Q: What does ML-DFT-HSE06 give for N on Si's site in BaSi6SN8 (Imm2) (remark: further charges may be stable)?
A: The transition level above valence band (+1/0) is 1.08 eV.

Q: What does ML-r2SCAN with HSE06 band edges give for N vacancy in Ca6AlN5 (P63/mcm) (remark: further charges may be stable)?
A: The transition level above valence band (+1/0) is 1.77 eV.

Q: What does ML-r2SCAN with HSE06 band edges give for interstitial O in GdOF (R-3m) (remark: further charges may be stable)?
A: The transition level above valence band (+1/0) is 0.98 eV.

Task: estimate the ML-DFT-HSE06 result for a Cr substitutional on Cu in CuNi2O3 (C2/c) (remark: further charges may be stable).
Answer: transition level above valence band (+1/0) 1.67 eV

Q: What does ML-DD-RSH-CAM give for a P monovacancy in P2SiSr (P4_12_12) (remark: further charges may be stable)?
A: The transition level above valence band (+1/0) is 1.28 eV.

Q: What does ML-r2SCAN with HSE06 band edges give for a Ce substitutional on Li in GaLiO2 (P2_1/c) (remark: further charges may be stable)?
A: The transition level above valence band (+1/0) is 4.31 eV.

Task: estimate the ML-DFT-HSE06 result for an O monovacancy in Ba3O4 (C2/m) (remark: further charges may be stable).
Answer: transition level above valence band (+1/0) 1.07 eV

Task: estimate the ML-r2SCAN with HSE06 band edges result for a P-on-Ga antisite in AlGaP2 (P-4m2) (remark: further charges may be stable).
Answer: transition level above valence band (+1/0) 1.37 eV

Task: estimate the ML-r2SCAN+rVV10 with HSE06 band edges result for In on Cd's site in CdZnSe2 (Cm) (remark: further charges may be stable).
Answer: transition level above valence band (+1/0) 1.83 eV

Q: What does ML-r2SCAN with HSE06 band edges give for a Sr monovacancy in O19Sr7W4 (C2/m) (remark: further charges may be stable)?
A: The transition level above valence band (+1/0) is 1.13 eV.

Q: What does ML-DFT-HSE06 give for a Sb substitutional on Ge in Ge3O8Sn (Immm) (remark: further charges may be stable)?
A: The transition level above valence band (+1/0) is 3.31 eV.

Q: What does ML-r2SCAN+rVV10 with HSE06 band edges give for a Mg substitutional on Na in Cu2LiNaS5U (Pnma) (remark: further charges may be stable)?
A: The transition level above valence band (+1/0) is 1.25 eV.

Q: What does ML-DD-RSH-CAM give for interstitial Ge in GeNbO3 (C2/m) (remark: further charges may be stable)?
A: The transition level above valence band (+1/0) is 1.46 eV.

Task: estimate the ML-r2SCAN with HSE06 band edges result for an In substitutional on Ga in Ga2O7Si2 (P2_1/c) (remark: further charges may be stable).
Answer: transition level above valence band (+1/0) 0.94 eV

Task: estimate the ML-DFT-HSE06 result for a N substitutional on O in AgInO8W2 (P2/c) (remark: further charges may be stable).
Answer: transition level above valence band (+1/0) 0.38 eV

Task: estimate the ML-r2SCAN+rVV10 with HSE06 band edges result for a Tl monovacancy in Cl4InTl (I4_1/amd) (remark: further charges may be stable).
Answer: transition level above valence band (+1/0) 0.84 eV